triclinic C₂₆H₃₄Ag₂P₁₀O₆ (space group P1̄) by ML-r²SCAN+rVV10 shifted to the HSE06 gap => birefringence at long wavelengths 0.11
monoclinic nickel gallium bismuth selenide NiGaBiSe₄ (space group P2₁/m) by ML-r²SCAN+rVV10 shifted to the HSE06 gap => birefringence at long wavelengths 0.3
MgSnTeS6 (space group P-31c) by ML-r²SCAN shifted to the HSE06 gap => birefringence at long wavelengths 0.17
BaAl16AsF57 (space group P-42m) by ML-r²SCAN shifted to the HSE06 gap => birefringence at long wavelengths 0.007
CaSn2F6 (space group P-1) by ML-r²SCAN+U+rVV10 shifted to the HSE06 gap => birefringence at long wavelengths 0.08
hexagonal potassium silver cerium bromide KAg₂CeBr₆ (space group P6̄2c) by ML-r²SCAN+rVV10 shifted to the HSE06 gap => birefringence at long wavelengths 0.03
Li5Cu5H24Br2O2 (space group C2) by ML-r²SCAN+rVV10 shifted to the HSE06 gap => birefringence at long wavelengths 0.05
KGaTe2 (space group R-3m) by ML-r²SCAN shifted to the HSE06 gap + spin-orbit coupling => birefringence at long wavelengths 0.5
rhombohedral BaSi₂(AsO₄)₂ (space group R3̄) by ML-r²SCAN+U shifted to the HSE06 gap => birefringence at long wavelengths 0.04
HfV2F8 (space group C2/m) by ML-r²SCAN+U shifted to the HSE06 gap => birefringence at long wavelengths 0.05
monoclinic lanthanum gallium nitride La₂GaN₃ (space group C2/c) by ML-r²SCAN+rVV10 shifted to the HSE06 gap => birefringence at long wavelengths 0.10
Sb3O4I (space group P21/c) by ML-r²SCAN shifted to the HSE06 gap => birefringence at long wavelengths 0.11